Estimated by a model fitted to DFT

Calculations on the nearest-neighbour pair of a single Ga vacancy and N occupying one Ga site in α-GaN with estimated HSE06 yield a pair binding energy (N_Ga(+2) + v_Ga(0) → N_Ga–v_Ga(+2)) of 1.61 eV. Calculations on one Be atom in place of a host Si atom adjacent to an extra Na atom between lattice sites in 3C-SiC with ML-predicted HSE06 yield a binding energy of the pair in charge state -1 of 1.72 eV.